Estimates for ideal, clean interfaces

Compound, Theory, Remark, Result
cubic FeNi3(110) on top of orthorhombic PtGe2(010), surrogate r2SCAN+rVV10, -, work of interfacial separation 3.12 J/m2
cubic TaC(100) on top of cubic TmN(100), surrogate r2SCAN+rVV10, this method failed a lab check: work of separation, work of interfacial separation 1.48 J/m2
cubic V3Sb(110) on top of cubic RuSi(110), surrogate r2SCAN+rVV10, this method failed a lab check: work of separation, work of interfacial separation 5.65 J/m2
TaN(10-10) (P-62m) on top of orthorhombic Ag2SO4(001), surrogate r2SCAN+rVV10, this method failed a lab check: work of separation, work of interfacial separation 2.6 J/m2
cubic Ir2P(100) on top of hexagonal Ho(10-10), surrogate r2SCAN+rVV10, -, work of interfacial separation 5.06 J/m2
cubic TbHg(111) on top of tetragonal ZrH2(101), surrogate r2SCAN+rVV10, -, work of interfacial separation 2.04 J/m2
Ca(001) on YSi(010) (CrB structure), surrogate r2SCAN+rVV10, "this method has passed no lab check, and failed one on pairs that react", work of separation (WoS) 1.2 J/m2
P63/mmc Sr(10-10) on P213 PdGa(100), surrogate r2SCAN+rVV10, -, work of interfacial separation 1.93 J/m2
orthorhombic Ca2SnO4(010) on top of cubic Tl2PtCl6(111), surrogate r2SCAN+rVV10, -, work of interfacial separation 0.73 J/m2
orthorhombic FeSe2(101) on top of hexagonal InN(11-20), surrogate r2SCAN+rVV10, -, work of interfacial separation 1.33 J/m2
cubic NdB6(111) on top of cubic Ir(110), surrogate r2SCAN+rVV10, -, work of interfacial separation 3.51 J/m2
Sb(0001) on BaSO4(100) (baryte structure), surrogate r2SCAN+rVV10, this method failed a lab check: a work of adhesion's change between two substrates, work of separation (WoS) 0.28 J/m2
hexagonal Ti2AlC(0001) on top of cubic HoRh(111), surrogate r2SCAN+rVV10, -, work of interfacial separation 3.89 J/m2
cubic Nb3Ge(111) on top of cubic Th(111), surrogate r2SCAN+rVV10, -, work of interfacial separation 2.97 J/m2
hexagonal ScB2(0001) on top of cubic ScNi2(111), surrogate r2SCAN+rVV10, -, work of interfacial separation 5.35 J/m2
rhombohedral KPrTe2(10-14) on top of cubic PbS(100), surrogate r2SCAN+rVV10, -, work of interfacial separation 0.45 J/m2
orthorhombic YAlO3(100) on top of cubic TbNiSb(110), surrogate r2SCAN+rVV10, -, work of interfacial separation 1.45 J/m2
tetragonal Hf2Si(101) on top of monoclinic NbAs2(20-1), surrogate r2SCAN+rVV10, -, work of interfacial separation 3.01 J/m2
orthorhombic CrB(111) on top of cubic VH2(111), surrogate r2SCAN+rVV10, -, work of interfacial separation 3.41 J/m2
tetragonal MnPt(110) on top of orthorhombic LaRh(001), surrogate r2SCAN+rVV10, -, work of interfacial separation 2.83 J/m2
hexagonal Pd2Si(0001) on top of rhombohedral Al4C3(0001), surrogate r2SCAN+rVV10, this method failed a lab check: work of separation, work of interfacial separation 2.01 J/m2
YVO4(100)–Tl(0001) interface, surrogate r2SCAN+rVV10, this method failed a lab check: a work of adhesion's change between two substrates, work of separation (WoS) 0.47 J/m2
cubic ZnTe(100) on top of cubic CaO(100), surrogate r2SCAN+rVV10, -, work of interfacial separation 0.56 J/m2
orthorhombic V3B4(112) on top of hexagonal Pd2Si(10-10), surrogate r2SCAN+rVV10, -, work of interfacial separation 3.32 J/m2